Output of a DFT surrogate.

At the ML-r²SCAN level, Al$_{2}$RhRu in Fm-3m, No. 225 shows a plasma frequency of 6.29 eV.
According to ML-r²SCAN, Mg$_{2}$SeAl$_{2}$ in I4$_{1}$/amd, No. 141 has a plasma frequency of 3.66 eV.
At the ML-r²SCAN level, Mn$_{6}$CaAs$_{4}$ in P-6m2, No. 187 shows a plasma frequency of 1.78 eV.
According to ML-r²SCAN, Cr$_{4}$Mn$_{6}$B$_{5}$ in Cmmm, No. 65 has a plasma frequency of 1.93 eV.
At the ML-r²SCAN level, TcAlGe in I4/mmm shows a plasma frequency of 3.01 eV.
According to ML-r2SCAN+rVV10, La$_{3}$OBi in Cmmm, No. 65 has a plasma frequency of 2.99 eV.
At the ML-r²SCAN level, Au$_{5}$Pt$_{4}$VTb in Pmm2, No. 25 shows a plasma frequency of 3.30 eV.
According to ML-r2SCAN+rVV10, Sc$_{5}$CsSbSe$_{7}$ in Pnma, No. 62 has a plasma frequency of 1.83 eV.
At the ML-r²SCAN level, SnAuYTe$_{3}$ in Cmcm, No. 63 shows a plasma frequency of 0.86 eV.
According to ML-r²SCAN, PdNiB in Fdd2, No. 43 has a plasma frequency of 3.72 eV.
According to ML-r²SCAN, PdIrAs$_{2}$ in Pmc2$_{1}$, No. 26 has a plasma frequency of 3.47 eV.
According to ML-r²SCAN, W$_{3}$TaHf$_{2}$ in P6$_{3}$/mmc, No. 194 has a plasma frequency of 3.81 eV.
At the ML-r²SCAN level, CuNi5Al2 in Pbam shows a plasma frequency of 3.56 eV.
At the ML-r²SCAN level, Ca2Ge7In in P-4m2 shows a plasma frequency of 5.34 eV.
At the ML-r²SCAN level, Mn$_{3}$Fe$_{13}$ in Amm2, No. 38 shows a plasma frequency of 4.11 eV.
According to ML-r²SCAN, AuCa$_{4}$Ge$_{3}$ in Pmm2, No. 25 has a plasma frequency of 2.75 eV.
According to ML-r2SCAN, from the Fermi surface, WNbTa$_{2}$ in Fm-3m, No. 225 has a mean plasma frequency of 8.44 eV.
At the ML-r²SCAN level, InNiCa in C2/m, No. 12 shows a plasma frequency of 3.91 eV.
According to ML-r²SCAN, Ag2CdGePo4 in I-4 has a plasma frequency of 0.66 eV.
At the ML-r²SCAN level, Pt$_{9}$Pd$_{3}$Fe$_{3}$MnTi$_{16}$ in P4mm, No. 99 shows a plasma frequency of 3.42 eV.
According to ML-r²SCAN, PbPt$_{2}$Sm$_{5}$ in I4/mcm, No. 140 has a plasma frequency of 2.11 eV.
At the ML-r²SCAN level, PdSn$_{2}$In$_{17}$Ce$_{3}$Ba$_{2}$ in P-3m1, No. 164 shows a plasma frequency of 2.91 eV.
At the ML-r²SCAN level, Os$_{3}$MnBa$_{4}$O$_{12}$ in P4/mmm, No. 123 shows a plasma frequency of 1.62 eV.
According to ML-r²SCAN, BaCa2YPd in P4/mmm has a plasma frequency of 2.44 eV.
According to an ML model of the bands' velocities (r2SCAN, with PBEsol's spin-orbit correction), Co$_{6}$ScGe$_{6}$ in Imm2, No. 44 has a plasma energy in r2SCAN of 2.31 eV.
At the ML-r²SCAN level, Mn$_{2}$Zr in P6$_{3}$/mmc, No. 194 shows a plasma frequency of 1.77 eV.
According to ML-r2SCAN, from the Fermi surface, Zn$_{4}$BaGe in P-6m2, No. 187 has a mean plasma frequency of 4.85 eV.
According to ML-r²SCAN, BaLaMgZnCd2 in R3m has a plasma frequency of 3.01 eV.
At the ML-r²SCAN level, Cu$_{7}$Fe in Fm-3m, No. 225 shows a plasma frequency of 5.01 eV.
According to ML-r²SCAN, CoMnLaC$_{2}$ in I-4m2, No. 119 has a plasma frequency of 3.52 eV.
At the ML-r²SCAN level, CaEu2NiO6 in P4mm shows a plasma frequency of 1.41 eV.
At the ML-r²SCAN level, La$_{8}$YMgSiAg in C2/m, No. 12 shows a plasma frequency of 2.05 eV.